Output of a DFT surrogate for possibly hypothetical materials

[ML-r²SCAN+rVV10] orthorhombic Hf4V3In3Se14 in Pmm2: mean atomic volume = 25 Å^3/atom
[ML-DFT (r2SCAN)] tetragonal KCoAg in P4/nmm: mean atomic volume = 26 Å^3/atom